Machine-learning estimates for materials that may not exist (not calculations)

ML-r2SCAN+rVV10 with HSE06 band edges run on cubic Cu3VTe4 (copper vanadium telluride) (P-43m), N_Te defect (remark: further charges may be stable) finished: (0/−) level relative to the valence band maximum = 0.08 eV
an ML model of a dielectric-dependent hybrid+SOC run on PbTiO3/La0.5Bi0.5ScO3 (substrate: La0.5Y0.5ScO3(001)) (remark: this method failed a lab check) finished: valence band discontinuity ΔEv (positive if higher in PbTiO3) = 0.31 eV
ML-r2SCAN run on tetragonal SrNd2Co2SnO8 (102) (P4/mmm) (remark: 4f levels left out) finished: ionization potential = 4.28 eV
ML-r2SCAN+rVV10 run on amorphous Hf85Sc15 oxynitride with 32% N (remark: a learned potential made the glass) finished: volumetric mass density = 9.15 g/cc
ML-HSE06 run on ScSbS3 (Pnma), S on Sb's site (remark: further charges may be stable) finished: (0/−) level relative to the valence band maximum = 0.78 eV
ML-r2SCAN+rVV10 with HSE06 band edges run on Fm-3m AgCl (110)/F-43m ZnS (110) interface, coincidence cell 2 finished: valence band discontinuity ΔEv (positive if higher in AgCl) = -0.25 eV
ML-r2SCAN+rVV10 run on monoclinic Na3MgBi2 (001) (P21/c) finished: γ_surf = 0.40 J/m2
ML-r2SCAN on a learned potential's paths run on tetragonal Y3NbPd12 (P4/mmm), Nb vacancy diffusion, path: the easiest finished: migration energy = 2.65 eV
ML-r2SCAN run on monoclinic Tl2MgBi4O10 (10-2) (P21/c) finished: ionization potential = 5.34 eV
ML-r2SCAN+rVV10 with HSE06 band edges run on MgSe (P63mc), interstitial Se (remark: further charges may be stable) finished: (+/0) level relative to the valence band maximum = 0.65 eV
ML-r2SCAN+rVV10 run on triclinic LiCaB5O6(OH)6·5H2O (P-1) finished: electron band mass = 0.58 mₑ
ML-r2SCAN+rVV10 run on amorphous 48.1B2O3·51.9WO3 (remark: a learned potential made the glass) finished: volumetric mass density = 3.76 g/cc